| formula | space group | method | hole mass [m_e] |
|---|---|---|---|
| NpCsSO6 | Imma | ML-r2SCAN meta-GGA | 7.9 |
| C2H10In2N2O7 | C2/c | ML-r²SCAN+U+rVV10 | 10.3 |
| HfZnCa2S5 | P4/mmm | ML-r2SCAN meta-GGA | 0.85 |
| Sn2Mg2KRb3 | Pm | ML-r2SCAN meta-GGA | 1.48 |